ML estimates for real and hypothetical materials (not first-principles results).

With ML-r²SCAN, we obtain for a (110)-oriented tetragonal SnAlO2 surface (space group P4/mmm, No. 123) an adsorption energy of NH3 by r2SCAN of -1.0 eV. Calculations on monolayer MoSi2N4 on TiS2 with ML-r2SCAN+rVV10 yield a unrelaxed work of separation of 0.3 J/m². With ML-r2SCAN+rVV10, we obtain for orthorhombic C10H9N3O4 (space group Pnma, No. 62) a shear modulus of 6 GPa. With ML-HSE, we obtain for hexagonal Ca3TeSe2 (space group P63/mmc, No. 194) an estimated band gap of 2.3 eV. With ML-r2SCAN and r2SCAN+rVV10, we obtain for tetragonal ordered Mg0.4Hg0.6Se (space group I-4m2, No. 119) a static permittivity of 15. With ML-r2SCAN+rVV10 with HSE06 band edges, we obtain for tetragonal Zr5Te4(110) on P-AuBr(001) (remark: this method failed a lab check) an electron barrier of 1.2 eV. With ML-r²SCAN, we obtain for tetragonal AgZn2BO4 (space group I-42m, No. 121) a bulk modulus of 166 GPa. With ML-r2SCAN+rVV10, we obtain for a trigonal Sc2C(01-11)/orthorhombic Au2O3(010) junction (remark: this method failed a lab check) a work of separation of 6.5 J/m².